Values estimated by a neural network:

La12Mg46Ag2Se3 (C2) by ML-r²SCAN => modulus of elasticity in shear 22 GPa
RhIrO4 (P4/mmm) by ML-r2SCAN+rVV10 => modulus of elasticity in shear 104 GPa
GaCrV2O6 (R3) by ML-r2SCAN+U => modulus of elasticity in shear 88 GPa
CsKBa5Nb8O26 (P4/mmm) by ML-r²SCAN => modulus of elasticity in shear 43 GPa
YZrV4Pd18 (P-1) by ML-r²SCAN => modulus of elasticity in shear 66 GPa
Sc4Ni2CuAg (P-62c) by ML-r²SCAN => modulus of elasticity in shear 29 GPa
LaZn2B2N (I4/mmm) by ML-r2SCAN+rVV10 => modulus of elasticity in shear 81 GPa
Ta5W2N5 (I4/mmm) by ML-r²SCAN => modulus of elasticity in shear 184 GPa
La2Rh2Ga3Sn (Cm) by ML-r²SCAN => modulus of elasticity in shear 33 GPa
GaCrSi2As2 (P3m1) by ML-r²SCAN => modulus of elasticity in shear 48 GPa
LaAgIn (P-62m) by ML-r²SCAN => modulus of elasticity in shear 28 GPa
Ni5HfO4(BO3)2 (Pmc21) by ML-r2SCAN+U => modulus of elasticity in shear 71 GPa
TiMnCoSi (F-43m) by ML-r²SCAN => modulus of elasticity in shear 155 GPa
Lu3CdSn6 (Cc) by ML-r2SCAN+rVV10 => modulus of elasticity in shear 32 GPa
Ba2Nb3Sn (Cm) by ML-r²SCAN => modulus of elasticity in shear 16 GPa
Nb4C3 (C2/m) by ML-PBEsol => modulus of elasticity in shear 150 GPa